ML estimates for possibly hypothetical materials

With ML-r²SCAN+rVV10, we obtain for Co₂NiP₃S₃ (space group Cc) a G of 99 GPa.
Calculations on ZrAu₂AsP (space group Pmm2) with ML-r²SCAN+rVV10 yield a G of 36.8 GPa.